ML estimates (not first-principles results).

ML-r²SCAN run on Sr2Pd4ZnPt3 in P-4m2 finished: ωp = 3.20 eV
ML-r2SCAN+rVV10 with HSE06 band edges run on P3121 Te(10-10) on R-3c Al2O3(0001) finished: hole barrier from the film into the substrate = 2.46 eV
ML-r2SCAN with HSE06 band edges run on diamond (001) covered by NbSn2 (remark: this method failed a lab check) finished: n-type Schottky barrier height = 4.13 eV
ML-HSE06 run on ZnGaON in Pca2_1, orthorhombic, manganese substituting for gallium (remark: further charges may be stable) finished: (0/−) level relative to the valence band maximum = 1.90 eV
ML-r²SCAN run on amorphous Al63Si37 oxynitride with 12% N (remark: a learned potential made the glass) finished: formation energy = -2.78 eV atom⁻¹
ML-r2SCAN+U run on NaGaCr2O4 in I-42m finished: bulk elastic modulus = 110 GPa
ML-r2SCAN+rVV10 run on a-Sb-Te-Ge (37 at.% Te and 12 at.% Ge, balance Sb) (remark: a learned potential made the glass) finished: formation energy = 0.07 eV atom⁻¹
ML-r2SCAN+rVV10 with HSE06 band edges run on La10Se19 in P42/n, O on Se's site, in the growth that favours it most (remark: further charges may be stable) finished: energy of defect formation with the Fermi level at the gap centre = 1.50 eV
ML-r2SCAN+rVV10 run on LaTe2S in bilayer form (remark: this method failed a lab check) finished: work of separation = 0.381 J m⁻²
ML-r2SCAN and r2SCAN+rVV10 run on Al2In3Ga3S12 in Pm, monoclinic finished: high-frequency dielectric constant = 5.52
ML-r²SCAN run on Y3Fe7Al2 in R-3m, rhombohedral finished: ωp = 2.42 eV
ML-RPBE run on Sn5GaSb (112) in P4/mmm, tetragonal finished: ΔE_ads(OH) at the RPBE level = 0.09 eV
ML-r²SCAN run on CdAuS2 in Cmmm, orthorhombic finished: bulk elastic modulus = 60 GPa
ML-r2SCAN+D3 run on a-Se-As-Sb (30 at.% As and 13 at.% Sb, balance Se) (remark: a learned potential made the glass) finished: formation energy = -0.06 eV atom⁻¹
ML-r²SCAN run on BaSi3O4 (10-12) in P-62c, hexagonal finished: ionization energy = 3.78 eV
ML-RPBE run on Nd2Ag6As5 (107) in I4/mmm, tetragonal finished: Ead of N using RPBE = 1.13 eV
ML-DD-RSH-CAM run on CsSCN in Pnma, orthorhombic, interstitial hydrogen atom (remark: further charges may be stable) finished: (0/−) level relative to the valence band maximum = 4.23 eV
ML-r²SCAN run on Ni7SnO16 in P41212 finished: static k value = 12.4
ML-PBEsol run on Ti4GeB4C in P6_3/mmc, hexagonal finished: intrinsic resistivity at 300 K = 24.6 μΩ cm
ML-r2SCAN+rVV10 run on P4/mmm TaRu (101) on top of Cc Cu2GeS3 (010) (remark: this method failed a lab check) finished: work of separation = 2.76 J m⁻²
ML-r²SCAN run on Sc2RuAg3 in P4/mmm, tetragonal finished: ωp = 4.52 eV
ML-r²SCAN run on largely disordered MoMg electrode on a-ZrO2 (remark: a learned potential made the glass) finished: unrelaxed work of separation = 3.00 J m⁻²
ML-r²SCAN run on ScWN3 (110) in C2/c, monoclinic finished: ionization energy = 5.91 eV
ML-r²SCAN run on MgThAuZn in F-43m, cubic finished: predicted E_gap = 0.00 eV
ML-HSE06 run on cubic vacancy-ordered double perovskite Rb2TeI6 (331), from the bulk band edges finished: ionization energy = 6.27 eV
ML-HSE06 run on CuP2Se in Pbca, orthorhombic, antimony substituting for selenium (remark: further charges may be stable) finished: (0/−) level relative to the valence band maximum = 0.60 eV
ML-r2SCAN+rVV10 with HSE06 band edges run on R-3m CdCl2 (0001)/Fm-3m NaH (100) stack finished: hole barrier from the film into the substrate = -3.81 eV
ML-r²SCAN run on IrSi7O16 in C2, (001) surface finished: ionization energy = 6.80 eV
ML-r²SCAN run on BaY2O4 in Pnma, at 300 K finished: kL (no isotope scattering) = 5.6 W/mK
ML-G0W0 with spin-orbit coupling run on Ag2Ge2Sb2Se5O in Pc finished: predicted E_gap = 1.40 eV
ML-r2SCAN+rVV10 run on amorphous tantalum aluminum niobium oxide (Ta0.42Al0.37Nb0.21O2.13) (remark: a learned potential made the glass) finished: ρ = 5.60 g cm⁻³
ML-r²SCAN run on fcc Pt, isolated Sn impurity finished: impurity solution energy relative to its pure element = -1.45 eV